Estimated by a model fitted to DFT

Within ML-HSE06, a complex of a Bi dopant on a Si site and a Cr interstitial (Bi_Si–Cr_i) in 4H-silicon carbide is found to have a binding energy (positive if they attract) (Bi_Si(+1) + Cr_i(+1) → Bi_Si–Cr_i(+2)) of -0.32 eV.
Within ML-estimated HSE06, a complex of a Na dopant on a Ga site and a Sc dopant on a Ga site (NaGa–ScGa) in β-gallium oxide (space group C2/m, monoclinic) (remark: shallow levels aren't counted) is found to have a transition level above valence band (0/-1) of 1.2 eV.
A complex of a Re dopant on a Hf site and a Co interstitial (Re_Hf–Co_i) in polar orthorhombic hafnium oxide (space group Pca2_1, orthorhombic) was studied in surrogate HSE06, where its binding energy (positive if they attract) (Re_Hf(+3) + Co_i(+2) → Re_Hf–Co_i(+5)) equals -0.99 eV.
Within estimated HSE06, a complex of a Re dopant on an In site and a Sc dopant on an In site (ReIn–ScIn) in zinc-blende indium phosphide (space group F-43m, cubic) is found to have a binding energy (positive if they attract) (Fermi level at the conduction band's bottom) of 0.04 eV.
A complex of a P dopant on a Ga site and the N vacancy (PGa–VN) in wurtzite gallium nitride was studied in ML-HSE06 (remark: shallow levels aren't counted), where its transition level above valence band (+2/+1) equals 1.67 eV.
Within ML-estimated HSE06, a complex of a Cl dopant on an O site and an Y dopant on an Al site (ClO–YAl) in theta-alumina is found to have a binding energy (positive if they attract) (Cl_O(+1) + Y_Al(+1) → Cl_O–Y_Al(+2)) of 0.16 eV.
B on N's site next to Ta on B's site in h-BN (space group P63/mmc) was studied in ML-predicted HSE06, where its binding energy (positive if they attract) (B_N(0) + Ta_B(0) → B_N–Ta_B(0)) equals 3.55 eV.
Within ML-HSE06, a complex of a S dopant on an O site and an Y dopant on a Be site (SO–YBe) in α-beryllium oxide is found to have a binding energy (positive if they attract) (S_O(0) + Y_Be(-1) → S_O–Y_Be(-1)) of 1.59 eV.
Within ML-predicted HSE06, a complex of an Al dopant on a Ga site and a Si dopant on an In site (AlGa–SiIn) in monoclinic IGZO (space group P2/m, monoclinic) (alloy in an ordered configuration) is found to have a binding energy (positive if they attract) (Al_Ga(0) + Si_In(+1) → Al_Ga–Si_In(+1)) of 0.04 eV.
Diffusion of interstitial Br in diamond-cubic silicon (q = -1) was studied in ML-predicted HSE06, where its migration barrier equals 1.13 eV.
Within estimated HSE06, Co migration by the interstitial mechanism in CaF2 (space group Fm-3m) (fluorite-type, charge 0) is found to have a migration barrier of 1.16 eV.
Ga migration by the interstitial mechanism in Cu2O (space group Pn-3m) (cuprite, charge +3) was studied in ML-estimated r2SCAN, where its migration barrier equals 0.49 eV.
Within estimated HSE06, a complex of a Sn dopant on a Ge site and the Ge vacancy (SnGe–VGe) in zinc-blende Si0.5Ge0.5 (alloy in an ordered configuration) is found to have a binding energy (positive if they attract) (Sn_Ge(0) + v_Ge(0) → Sn_Ge–v_Ge(0)) of 0.46 eV.
A complex of a Na dopant on a Hf site and a Ti dopant on a Si site (NaHf–TiSi) in tetragonal hafnium silicate (space group I4_1/amd, tetragonal) was studied in ML-estimated HSE06 (remark: shallow levels aren't counted), where its transition level above valence band (+1/0) equals 0.45 eV.
Within ML-HSE06, a complex of a Hf dopant on a Si site and a P dopant on a Si site (HfSi–PSi) in β-silicon nitride is found to have a binding energy (positive if they attract) (Hf_Si(-1) + P_Si(-1) → Hf_Si–P_Si(-2)) of 0.91 eV.
Within ML-estimated HSE06, a complex of the N vacancy and a Co interstitial (V_N–Co_i) in sinoite (disilicon dinitride oxide) is found to have a binding energy (positive if they attract) (between neutral defects) of 4.13 eV.
Within ML-HSE06, a complex of a substitutional Fe atom and a substitutional Si atom (FeC–SiC) in cubic diamond (carbon) is found to have a binding energy (positive if they attract) (between neutral defects) of -1.04 eV.
Sb migration by the interstitial mechanism in GeO2 (space group P42/mnm) (rutile, charge +3) was studied in ML-estimated r2SCAN, where its migration barrier equals 1.67 eV.
Mg on Hf's site next to a vacancy of Zr in HfZrO4 (space group Pc) (an ordered alloy) was studied in ML-HSE06, where its binding energy (positive if they attract) (Mg_Hf(-2) + v_Zr(-4) → Mg_Hf–v_Zr(-6)) equals -0.91 eV.
A vacancy of O next to interstitial Cr in ZrSiO4 (space group I41/amd) was studied in estimated HSE06, where its binding energy (positive if they attract) (v_O(+2) + Cr_i(+2) → v_O–Cr_i(+4)) equals -0.83 eV.
A complex of a Ga dopant on an O site and a vanadium interstitial in monoclinic zirconia (space group P2_1/c, monoclinic) was studied in ML-predicted HSE06, where its binding energy (positive if they attract) (Ga_O(-2) + vanadium_i(-1) → Ga_O–vanadium_i(-3)) equals 0.71 eV.
Ge migration by the interstitial mechanism in Sc2O3 (space group Ia-3) (bixbyite, charge +4) was studied in ML-predicted HSE06, where its migration barrier equals 2.12 eV.
Within ML-estimated HSE06, Zn on In's site next to interstitial Ni in bixbyite In2O3 (space group Ia-3) is found to have a binding energy (positive if they attract) (Zn_In(0) + Ni_i(+2) → Zn_In–Ni_i(+2)) of 0.78 eV.
Within surrogate HSE06, Si on O's site next to interstitial H in rutile TiO2 (space group P42/mnm) (remark: shallow levels aren't counted) is found to have a transition level above valence band (+1/0) of 2.88 eV.
A complex of a substitutional Sn atom and a N interstitial (Sn_Ge–N_i) in diamond-cubic germanium (space group Fd-3m, cubic) was studied in ML-estimated HSE06 (remark: shallow levels aren't counted), where its transition level above valence band (0/-1) equals 0.67 eV.
Within surrogate HSE06, diffusion of interstitial W in garnet YAG (q = +2) is found to have a migration barrier of 1.4 eV.
Within ML-estimated HSE06, a complex of a Ga dopant on a La site and a Ge dopant on a La site (GaLa–GeLa) in A-lanthanum oxide (remark: shallow levels aren't counted) is found to have a transition level below conduction band (+2/+1) of 4.83 eV.
Within ML-estimated HSE06, a complex of a Cr interstitial and a N interstitial (Cr_i–N_i) in 3C-gallium phosphide is found to have a binding energy (positive if they attract) (Fermi level at the valence band's top) of 0.71 eV.
Within ML-estimated HSE06, a complex of a F dopant on an As site and a H interstitial (F_As–H_i) in cubic aluminum arsenide is found to have a binding energy (positive if they attract) (F_As(+2) + H_i(+1) → F_As–H_i(+3)) of 0.18 eV.